These calculated values have been blurred a little, so none is exact.

The table lists the approximate HSE06 hybrid DFT 3D migration barrier for diffusion of interstitial Na in MgO (Fm-3m, rock-salt, singly positive) as about 0.4 eV.
Approximate HSE06 + SOC predicts the conduction band offset ΔE$_{c}$ (positive if lower in InAs$_{0.3125}$Sb$_{0.6875}$) for InAs0.3125Sb0.6875/In0.8125Ga0.1875Sb on In0.8125Ga0.1875Sb(001) (remark: a layer has next to no gap) to be about 0.5 eV.
Note that the approximate HSE06 hybrid DFT metastable (0/+) thermodynamic transition level below the conduction band edge for the N–Ga complex (N$_{\mathrm{O}}$–Ga$_{\mathrm{i}}$) in β-Ga$_{2}$O$_{3}$ (C2/m) is 0.22 eV.
For a system consisting of Mg on In's site next to N on O's site in bixbyite In2O3 (Ia-3) (remark: the host may rearrange around Mg_In–N_O(+4)), the approximate HSE06 hybrid DFT metastable (3+/4+) thermodynamic transition level below the conduction band edge is about 1.74 eV.
System: a-Al$_{2}$O$_{3}$ with a crystalline AgAl overlayer, with 2 O/nm² at the interface (remark: a learned potential made the glass); functional: approximate r2SCAN meta-GGA; unrelaxed work of separation: about 1.7 J m⁻².
As for H in Ru at 850 K, the segregation free energy at grain boundaries (ΔF$_{seg}$) with approximate r2SCAN meta-GGA comes out at about -0.26 eV.
The approximate HSE06 + SOC functional places the ΔΦ$_{Bn}$ for the B impurity occupying the Si site with 1 Ti, 1 Ge and 3 Si neighbours at the interface between Si$_{0.5}$Ge$_{0.5}$ and amorphous Ti$_{0.50}$(Si,Ge)0.50 (plane 1, site 1, wide sample 9) at 0.0 eV.
With exchange and correlation described by approximate r2SCAN+rVV10 with HSE06 band edges, the valence band offset ΔE$_{v}$ (positive if lower in Cu$_{2}$WS$_{4}$) for 1L-copper tungsten sulfide/1L-hafnium nitride bromide (remark: this method failed a lab check: barrier for holes) is -0.3 eV.
We report the approximate HSE06 hybrid DFT E$_{bind}$ (positive means attraction) for neutral pair from neutral constituents for a vacancy of Se next to interstitial H in zinc-blende ZnSe (F-43m) as about 2.4 eV.
The (+/3+) thermodynamic transition level above the valence band edge obtained with approximate HSE06 hybrid DFT for the Be–S complex (Be$_{\mathrm{Ga}}$–S$_{\mathrm{O}}$) in β-Ga$_{2}$O$_{3}$ (C2/m) is 1.56 eV.
With exchange and correlation described by approximate HSE06 hybrid DFT, the E$_{bind}$ (positive means attraction) for neutral pair from neutral constituents for C on O's site next to Zn on Ga's site in beta-Ga2O3 (C2/m) is about 1.6 eV.
